Surrogate-model predictions

LiAlSi (110) with a ditungsten carbide (101) overlayer by estimated r2SCAN+rVV10 (remark: this method failed a lab check: work of separation) -> work of interfacial separation 3.1 J/m2
LaPd3 (100) with a Mn2Au (001) overlayer by estimated r2SCAN+rVV10 -> work of interfacial separation 3.4 J/m2
diniobium carbide (011) with an Y4C5 (100) overlayer by estimated r2SCAN+rVV10 -> work of interfacial separation 1.8 J/m2
potassium zinc fluoride (100) with a copper dialuminide (110) overlayer by estimated r2SCAN+rVV10 (remark: this method failed a lab check: work of separation) -> work of interfacial separation 1.3 J/m2
VRh3 (100) with an actinium (100) overlayer by estimated r2SCAN+rVV10 -> work of interfacial separation 3.3 J/m2
P-6m2 WC(10-10) on F-43m AlSb(100) by estimated r2SCAN+rVV10 (remark: this method failed a lab check: work of separation) -> work of interfacial separation 2.5 J/m2
RbDyS2 (10-11) with a zirconium nitride (100) overlayer by estimated r2SCAN+rVV10 (remark: this method failed a lab check: work of separation) -> work of interfacial separation 0.8 J/m2
Ni3Ge (100) with a niobium monoboride (010) overlayer by estimated r2SCAN+rVV10 -> work of interfacial separation 5.3 J/m2
hafnium triselenide (10-1) with an yttrium tantalate (010) overlayer by estimated r2SCAN+rVV10 -> work of interfacial separation 0.7 J/m2
cadmium (10-11) with a hexagonal yttrium disilicide (10-10) overlayer by estimated r2SCAN+rVV10 -> work of interfacial separation 1.4 J/m2
Pm-3m Ti3InN(111) on Im-3m V(110) by estimated r2SCAN+rVV10 -> work of interfacial separation 4.7 J/m2
cobalt distannide (100) with an erbium (10-11) overlayer by estimated r2SCAN+rVV10 -> work of interfacial separation 2.8 J/m2
TaRu (111) with a beryllium (0001) overlayer by estimated r2SCAN+rVV10 -> work of interfacial separation 5 J/m2
P6/mmm CoSn(0001) on Pnma PbCl2(001) by estimated r2SCAN+rVV10 (remark: this method failed a lab check: work of separation) -> work of interfacial separation 0.8 J/m2
aluminum (111) with a hafnium dihydride (101) overlayer by estimated r2SCAN+rVV10 -> work of interfacial separation 2 J/m2
Pm-3m CoAl(110) on Fm-3m ScSb(100) by estimated r2SCAN+rVV10 -> work of interfacial separation 2.1 J/m2
rubidium calcium fluoride (100) with a dititanium carbide (100) overlayer by estimated r2SCAN+rVV10 (remark: this method failed a lab check: work of separation) -> work of interfacial separation 1.4 J/m2
TmIn3 (111) with a samarium (0001) overlayer by estimated r2SCAN+rVV10 -> work of interfacial separation 2.2 J/m2
Pd2Ge (11-21) with a HfSiS (001) overlayer by estimated r2SCAN+rVV10 -> work of interfacial separation 0.9 J/m2
P63/mmc Sm(0001) on P-4m2 CdZnTe2(112) [zincblende (110)] by estimated r2SCAN+rVV10 (remark: this method failed a lab check: work of separation) -> work of interfacial separation 1.7 J/m2
calcium fluoride (111) with an antimony (0001) overlayer by estimated r2SCAN+rVV10 (remark: this method failed a lab check: work of separation) -> work of interfacial separation 0.2 J/m2
sodium (110) deposited on nickel germanide (011) by estimated r2SCAN+rVV10 (remark: this method has passed no lab check, and failed one on pairs that react) -> work of separation (WoS) 1.5 J/m2
antimony triiodide (0001) with an AlTi4N3 (0001) overlayer by estimated r2SCAN+rVV10 (remark: this method failed a lab check: work of separation) -> work of interfacial separation 1.8 J/m2
cadmium chloride (0001) with an aluminum carbide (0001) overlayer by estimated r2SCAN+rVV10 -> work of interfacial separation 0.3 J/m2
hexagonal yttrium disilicide (10-10) with a copper dialuminide (110) overlayer by estimated r2SCAN+rVV10 -> work of interfacial separation 1.9 J/m2
Ti3InN (111) with a titanium ditelluride (0001) overlayer by estimated r2SCAN+rVV10 -> work of interfacial separation 1.5 J/m2
P4/mmm FeNi(001) on P4/mmm PdHg(110) by estimated r2SCAN+rVV10 -> work of interfacial separation 2.9 J/m2
barium zirconate (100) with a molybdenum diboride (10-14) overlayer by estimated r2SCAN+rVV10 (remark: this method failed a lab check: work of separation) -> work of interfacial separation 1.6 J/m2
Pm-3n Mo3Si(110) on P4132 Nb3Al2C(110) by estimated r2SCAN+rVV10 -> work of interfacial separation 5 J/m2
P-43m Cu3TaS4(100) on P63mc ZnO(11-20) by estimated r2SCAN+rVV10 -> work of interfacial separation 1.1 J/m2
SrTiN2 (001) with a calcium orthogermanate (010) overlayer by estimated r2SCAN+rVV10 -> work of interfacial separation 1 J/m2
Fm-3m RbI(100) on Fm-3m CaF2(110) by estimated r2SCAN+rVV10 -> work of interfacial separation 0.3 J/m2